beryllium polyphosphate (#15) | ML-r2SCAN+rVV10, without spin-orbit coupling, over all directions | electron band mass 0.55 m_0
In0.5Ga0.5As/Zn0.9375Mg0.0625S0.1875Se0.8125 on InP(001) | ML-HSE06 + SOC (remark: this method failed a lab check) | valence-band edge of the first layer above that of the second layer 0.81 eV
Al2Ga2Ag5SbO10 (#15) | ML-DFT-r2SCAN | electron band mass 0.59 m_0
Ta2Nb6Fe3N8 (#36) | ML-r2SCAN, from the Fermi surface | average plasma frequency 1.87 eV
Ca2MgMoO6 (#14), at 300 K | ML-DFT-r2SCAN | κ_lat without phonon-isotope scattering 4.7 W/m-K
La2Si2P4O(10-1) slab (#4) | ML-DFT-PBEsol | surface energy per unit area 0.72 J m⁻²
CdZnGe2As4 (#82) | ML-r2SCAN+rVV10 | incompressibility 68 GPa
Pd9Ti(01-12) slab (#166) | ML-DFT-r2SCAN | surface energy per unit area 1.65 J m⁻²
Sr2AuAl (P21/m) | ML-DFT-r2SCAN | bulk resistivity at room temperature 58 uOhm cm
film of CuPd(110) on WO3(001) | ML-r2SCAN+rVV10 with HSE06 band edges | n-type Schottky barrier 0.31 eV
NaPd3Hg5(0001) slab (#191) | ML-DFT-PBEsol | electron work function 3.70 eV
SmAlCr (#62) | ML-DFT-r2SCAN | bulk resistivity at room temperature 123 uOhm cm